Machine-learning estimates, not calculations

According to surrogate r²SCAN+rVV10, P6/mmm YCu5(10-10) on P-6m2 MoC(11-20) has an interfacial work of separation of 3.64 J m-2. According to surrogate r²SCAN+rVV10, cubic Mo(100) on top of trigonal Te(10-10) (remark: this method failed a lab check: work of separation) has an interfacial work of separation of 3.3 J m-2.